A fitted model's guesses for known or invented materials (not calculations):

orthorhombic Nd3Cu4Ge4 in Immm by ML-r2SCAN meta-GGA => crystal binding energy relative to isolated atoms 4.6 eV per atom